These calculated values have been blurred a little, so none is exact

With approximate HSE, we obtain for a pair made of As replacing Te and a missing Cd atom in zinc-blende CdTe in F-43m, No. 216 (remark: As_Te–v_Cd(+2) can rearrange into a lower defect; the host may rearrange around As_Te–v_Cd(-1); As_Te–v_Cd can rearrange into a lower defect) a (2+/-) defect level above the top of the valence band of 1 eV.
With approximate HSE, we obtain for a pair made of N replacing O and S replacing O in monoclinic HfO2 (remark: a level of N_O–S_O may be missing) a (+/-) defect level above the top of the valence band of 2.91 eV.
Calculations on a pair made of B replacing Si and interstitial Na in low quartz (SiO2) with approximate HSE (remark: the host may rearrange around B_Si–Na_i(-2); some electrons of B_Si–Na_i(-2) may be the host's own) yield a (0/2-) defect level above the top of the valence band of 7.44 eV.
With approximate HSE, we obtain for a pair made of Mg replacing Si and interstitial O in beta-Si3N4 in P63/m, No. 176 (remark: Mg_Si–O_i(0) can rearrange into a lower defect; Mg_Si–O_i can rearrange into a lower defect) a (0/-) defect level above the top of the valence band of 0.9 eV.
Calculations on a pair made of La replacing Zr and Ta replacing Zr in monoclinic ZrO2 in P21/c, No. 14 with approximate HSE yield a (0/-) defect level above the top of the valence band of 4.48 eV.
Calculations on a pair made of interstitial F and interstitial F in bixbyite In2O3 in Ia-3, No. 206 with approximate HSE (remark: F_i–F_i(+1) can rearrange into a lower defect; F_i–F_i(0) can rearrange into a lower defect; F_i–F_i can rearrange into a lower defect) yield a (+/0) defect level above the top of the valence band of 0.21 eV.
Calculations on a pair made of a substitutional Au impurity and a substitutional C impurity in Si-I with approximate HSE (remark: at or just beyond a band edge in HSE06) yield a (-/2-) defect level above the top of the valence band of 1.65 eV.
Calculations on a pair made of F replacing O and Si replacing Y in cubic Y2O3 in Ia-3, No. 206 with approximate HSE yield a (3+/2+) defect level above the top of the valence band of 0.29 eV.
With approximate HSE, we obtain for a pair made of Ga replacing Hf and N replacing O in ordered Hf0.5Zr0.5O2 in Pc, No. 7 (ordered alloy) (remark: Ga_Hf–N_O(+4) has rearranged away from the named sites) a (4+/3+) defect level above the top of the valence band of 1.58 eV.
Calculations on Be on Ga's site next to Li on Ga's site in beta-Ga2O3 in C2/m with approximate HSE (remark: the host may rearrange around Be_Ga–Li_Ga(+2); the host may rearrange around Be_Ga–Li_Ga(+1)) yield a (2+/+) defect level above the top of the valence band of 0.96 eV.
Calculations on P on Ge's site next to P on Si's site in zinc-blende SiGe in F-43m (an ordered alloy) with approximate HSE (remark: P_Ge–P_Si(+2) can rearrange into a lower defect; P_Ge–P_Si can rearrange into a lower defect) yield a (2+/+) defect level above the top of the valence band of 0.7 eV.
With approximate HSE, we obtain for Al on Si's site next to interstitial C in 4H-SiC in P63mc a (-/2-) defect level above the top of the valence band of 3.16 eV.
With approximate HSE, we obtain for a pair made of Al replacing Ti and a missing O atom in anatase (TiO2) a (2+/+) defect level above the top of the valence band of 0.61 eV.
Calculations on a pair made of Al replacing Ga and the N self-interstitial in wurtzite GaN with approximate HSE yield a (0/-) defect level above the top of the valence band of 3.07 eV.
With approximate HSE, we obtain for a pair made of a missing Zn atom and a missing Zn atom in wurtzite ZnO (remark: the host may rearrange around v_Zn–v_Zn(-1)) a (-/3-) defect level above the top of the valence band of 1.75 eV.
With approximate HSE, we obtain for a pair made of Ge replacing La and Y replacing La in A-La2O3 (remark: Ge_La–Y_La(-1) has rearranged away from the named sites; the host may rearrange around Ge_La–Y_La(-1)) a (+/-) defect level above the top of the valence band of 2.76 eV.
Calculations on a pair made of Al replacing Zn and interstitial H in zinc-blende ZnSe in F-43m, No. 216 with approximate HSE yield a (2+/0) defect level above the top of the valence band of 0.68 eV.
With approximate HSE, we obtain for Ga on Al's site next to a vacancy of Al in wurtzite AlN in P63mc (remark: Ga_Al–v_Al can rearrange into a lower defect) a (0/-) defect level above the top of the valence band of 2.05 eV.
Calculations on a pair made of N replacing O and Ti replacing Hf in HfSiO4 in I41/amd, No. 141 with approximate HSE yield a (0/-) defect level above the top of the valence band of 2.24 eV.
Calculations on interstitial H next to interstitial H in 2H-WSe2 in P63/mmc with approximate HSE yield a (2+/0) defect level above the top of the valence band of -0.05 eV.
With approximate HSE, we obtain for N on S's site next to Ta on Mo's site in 2H-MoS2 in P63/mmc a (0/-) defect level above the top of the valence band of 0.15 eV.
Calculations on a pair made of C replacing O and interstitial H in alpha-Al2O3 with approximate HSE yield a (+/0) defect level above the top of the valence band of 2.57 eV.
Calculations on a pair made of a substitutional S impurity and a substitutional S impurity in cubic diamond (C) with approximate HSE (remark: S_C–S_C(+3) may not be converged) yield a (3+/2+) defect level above the top of the valence band of 0.01 eV.
With approximate HSE, we obtain for Al on Si's site next to Al on Si's site in ZrSiO4 in I41/amd (remark: Al_Si–Al_Si(+2) can rearrange into a lower defect; the host may rearrange around Al_Si–Al_Si(+2); the host may rearrange around Al_Si–Al_Si(+1)) a (2+/+) defect level above the top of the valence band of -0.51 eV.
With approximate HSE, we obtain for a pair made of N replacing As and Sn replacing Ga in zinc-blende GaAs a (0/-) defect level above the top of the valence band of 1.51 eV.
With approximate HSE, we obtain for a missing Mg atom in periclase (MgO) a (-/2-) defect level above the top of the valence band of 1.18 eV.
Calculations on C on As's site next to a vacancy of As in cubic BAs in F-43m with approximate HSE (remark: C_As–v_As(0) can rearrange into a lower defect; at or just beyond a band edge in HSE06) yield a (+/0) defect level above the top of the valence band of 0.24 eV.
With approximate HSE, we obtain for Si on Sc's site next to Si on Sc's site in cubic Sc2O3 in Ia-3 a (3+/2+) defect level above the top of the valence band of 0.41 eV.
With approximate HSE, we obtain for a pair made of C replacing As and a missing As atom in B3 AlAs a (2+/0) defect level above the top of the valence band of 0.67 eV.
Calculations on a pair made of Al replacing Sn and Zn replacing Sn in rutile SnO2 in P42/mnm, No. 136 with approximate HSE (remark: the host may rearrange around Al_Sn–Zn_Sn(0); the host may rearrange around Al_Sn–Zn_Sn(-1)) yield a (0/-) defect level above the top of the valence band of 1.6 eV.